# Neural-network predictions for real and hypothetical materials

Task: estimate the ML-r²SCAN+U result for a (111) slab of Ca2MnWO6 (Fm-3m) (from the bulk band edges).
Answer: ionisation energy 3.63 eV

Task: estimate the ML-DFT (r2SCAN) result for the (10-1) surface of Sn(OH)Br (P21/m) (from the bulk band edges).
Answer: ionisation energy 5.84 eV